Output of a DFT surrogate for real and hypothetical materials (not simulated directly):

formula & space group & system & theory & VBM depth below vacuum [eV] \\
\hline
TlThH7 & P212121 & (101) surface & ML-r2SCAN & 5.89 \\